Rough figures, taken from calculations and perturbed at random

α-Al2O3 (space group R-3c), one Cu atom in an interstitial position as a nearest neighbour of C on the O sublattice by approximate HSE06 (remark: a level of C_O–Cu_i may be missing) => ε(+1/0) − E_V 3.54 eV
4H-SiC, complex of substitutional Sc on the Si sublattice and Si substituting for C by approximate HSE06 => stabilization energy of the pair in Sc_Si(0) + Si_C(+1) → Sc_Si–Si_C(+1) 1.52 eV
w-AlN, C_N-Ti_Al pair by approximate HSE06 => ε(0/-1) above the valence band maximum 4.61 eV
wurtzite GaN, Mg on the Ga sublattice and Mg on the Ga sublattice on neighbouring sites by approximate HSE06 => complex binding energy for total charge -2 -0.65 eV
monoclinic HfO2, Mg_Hf-Cu_i pair by approximate HSE06 => fixed-charge binding energy for Mg_Hf(-2) + Cu_i(-1) → Mg_Hf–Cu_i(-3) 0.56 eV
diamond cubic Si, Au on Si's site next to N on Si's site by approximate HSE06 => defect-pair binding energy for Au_Si(0) + N_Si(0) → Au_Si–N_Si(0) 1.66 eV
monoclinic ZrO2, Ca on Zr's site next to Ta on Zr's site by approximate HSE06 (remark: the host may rearrange around Ca_Zr–Ta_Zr(+1); the host may rearrange around Ca_Zr(0)) => binding energy (attraction positive) for Ca_Zr(0) + Ta_Zr(+1) → Ca_Zr–Ta_Zr(+1) 0.2 eV